Estimates, from a fitted model

For each compound: ML-estimated bulk modulus [GPa]; ML-estimated room-temperature thermal conductivity [W/(m K)]; ML-estimated volume per atom [Å³]; ML-estimated Debye temperature [K]
Nd3Fe4Sb3AsO7: 88 2.2 16.52 300
NH4P4O6Br: 18.3 1.8 13.39 280
Mg0.1Ni0.9O: 190 14 9.19 620
P-1 CsBCl8O7: 9.9 1.0 22.2 160
Rb6Mg(TeO5)2: 48.4 1.0 17.58 270
V0.62Ir0.38O2: 235 10 10.37 510
DyMo2NC: 217 17 13.35 410
Ir0.96Re0.04: 357 100 14.18 410
Lu3In5O12: 168 7.3 13.23 410
Li3BH6: 19.7 3.4 8.66 570
AgCrTe2: 45.6 0.64 25.0 140
NaSi3GaO8: 59 2.4 12.93 480
ZrPNi: 169 11 14.12 450
F-43m CoSbSm4: 54 1.0 27.2 200
DyAs12Ru4: 136 3.1 17.94 350
Fm-3m Hf0.8Ni0.2Bi: 81 7.0 24.3 190